Estimates, from a fitted model

ML-estimated volume per atom V₀ [Å³ per atom]
K3Sc0.8Bi0.2Te3: 39.1
Ba2TbCrO6: 14.82
H10Ni3Sr2 (space group C2/m): 9.04
KLaFeC6As6: 23.0
ErSiBiO5: 13.06
KAgC2O2: 16.31
K2BHO3: 13.62
SrCaAg2P2: 21.6
Ce9Bi16Br3: 30.8
Li3MoBr6: 24.9
SrNiN: 17.15
ordered ZnSi0.5Ge0.5As2: 22.0
MnBiSe2Cl (space group C2/m): 24.8
Cs4MnGe2S8: 31.3
KNaScTaO5: 14.00
K5.98Cs0.02P4Pb3S16: 26.2